{"compound": "trigonal lithium technetium chloride (Li2TcCl6)", "space_group": "P-31m", "method": "ML-r²SCAN shifted to the HSE06 gap", "optical anisotropy Δn (589 nm)": 0.049}